Estimated by a model fitted to DFT

Formula  Case  Method  Binding energy for Cd_Hf(+1) + Sc_Hf(0) → Cd_Hf–Sc_Hf(+1) [eV]
baddeleyite-type HfO2  substitutional Cd on the Hf sublattice next to Sc on the Hf site  ML-HSE06  0.68